Estimated by a model fitted to DFT

Calculations on P4/nmm BiOF(001) on I-4 Cu2ZnSnS4(001) with ML-r²SCAN+rVV10 yield an ideal work of separation of 0.67 J m⁻².